Estimates for ideal, clean interfaces

With ML-estimated r²SCAN+rVV10, we obtain for the hexagonal Ti2AlC(0001)/CuAu-type NbIr(101) interface a work per unit area to separate the interface into two free surfaces of 4.76 J/m^2.
With ML-estimated r²SCAN+rVV10, we obtain for the cubic ZrN(100)/trigonal Sc2C(10-10) interface a work per unit area to separate the interface into two free surfaces of 2.79 J/m^2.
Calculations on the Na(110)/Bi2O3(010) interface with ML-estimated r²SCAN+rVV10 (remark: this method failed a lab check: a work of adhesion's change between two substrates) yield a reversible work per unit area to separate the interface into two free surfaces of 0.61 J/m^2.
With ML-estimated r²SCAN+rVV10, we obtain for the hexagonal Mg(10-10)/fcc Cu(100) interface a work per unit area to separate the interface into two free surfaces of 2.4 J/m^2.
Calculations on the pyrochlore Bi2Ir2O7(111)/cubic Cs2PbCl6(111) interface with ML-estimated r²SCAN+rVV10 (remark: this method failed a lab check: work of separation) yield a work per unit area to separate the interface into two free surfaces of 1.34 J/m^2.
With ML-estimated r²SCAN+rVV10, we obtain for the tetragonal Zr3Te(110)/tetragonal VNi3(101) interface a work per unit area to separate the interface into two free surfaces of 4.9 J/m^2.
Calculations on I4/mcm TiSb2(101) on Fd-3m HfMo2(111) with ML-estimated r²SCAN+rVV10 yield a work per unit area to separate the interface into two free surfaces of 3.62 J/m^2.
Calculations on Fddd Sc2Se3(001) on Cmc21 ZrGeTe4(010) with ML-estimated r²SCAN+rVV10 yield a work per unit area to separate the interface into two free surfaces of 0.35 J/m^2.
Calculations on Pnma PtSi(100) on P6/mmm TiB2(0001) with ML-estimated r²SCAN+rVV10 yield a work per unit area to separate the interface into two free surfaces of 4.8 J/m^2.
With ML-estimated r²SCAN+rVV10, we obtain for the tetragonal Ba4Sb2O(001)/cubic Si(100) interface a work per unit area to separate the interface into two free surfaces of 1.24 J/m^2.
Calculations on R-3c Ga2O3(0001) on P42/nmc HfO2(001) with ML-estimated r²SCAN+rVV10 yield a work per unit area to separate the interface into two free surfaces of 1.33 J/m^2.
With ML-estimated r²SCAN+rVV10, we obtain for the cubic SrZrO3(100)/tetragonal Ba2ZnN2(001) interface a work per unit area to separate the interface into two free surfaces of 2.81 J/m^2.
With ML-estimated r²SCAN+rVV10, we obtain for the cubic SrO(100)/cubic NaCl(100) interface a work per unit area to separate the interface into two free surfaces of 0.36 J/m^2.
Calculations on Pm-3m BaMoO3(100) on P63/mmc Ti2InN(0001) with ML-estimated r²SCAN+rVV10 yield a work per unit area to separate the interface into two free surfaces of 3.77 J/m^2.
With ML-estimated r²SCAN+rVV10, we obtain for Pd(001) on NaTaO3(010) (orthorhombic perovskite structure) (remark: this method failed a lab check: a work of adhesion's change between two substrates) a reversible work per unit area to separate the interface into two free surfaces of 0.79 J/m^2.
With ML-estimated r²SCAN+rVV10, we obtain for the cubic NdSe(100)/hexagonal NbAu2(11-20) interface a work per unit area to separate the interface into two free surfaces of 2.13 J/m^2.
With ML-estimated r²SCAN+rVV10, we obtain for the CsCl-type YbPd(111)/tetragonal TiAl(001) interface a work per unit area to separate the interface into two free surfaces of 3.32 J/m^2.
Calculations on Fm-3m Co2FeAl(111) on F-43m AlAs(111)A with ML-estimated r²SCAN+rVV10 (remark: this method failed a lab check: work of separation) yield a work per unit area to separate the interface into two free surfaces of 3.09 J/m^2.
With ML-estimated r²SCAN+rVV10, we obtain for the hexagonal C(0001)/tetragonal PdS(101) interface (remark: this method failed a lab check: work of separation) a work per unit area to separate the interface into two free surfaces of 0.32 J/m^2.
Calculations on R-3m NaInSe2(01-12) on P-3m1 SrMg2Sb2(0001) with ML-estimated r²SCAN+rVV10 yield a work per unit area to separate the interface into two free surfaces of 0.45 J/m^2.
With ML-estimated r²SCAN+rVV10, we obtain for the cubic Fe(110)/monoclinic As2Se3(010) interface (remark: this method failed a lab check: work of separation) a work per unit area to separate the interface into two free surfaces of 2.12 J/m^2.
With ML-estimated r²SCAN+rVV10, we obtain for Fm-3m CoSi2(111) on Pbam Ru5Si3(010) a work per unit area to separate the interface into two free surfaces of 3.72 J/m^2.
With ML-estimated r²SCAN+rVV10, we obtain for the body-centered cubic V(110)/hexagonal TaSi2(10-11) interface a work per unit area to separate the interface into two free surfaces of 4.44 J/m^2.
With ML-estimated r²SCAN+rVV10, we obtain for Im-3m W(110) on Pm-3m YAg(100) a work per unit area to separate the interface into two free surfaces of 3.45 J/m^2.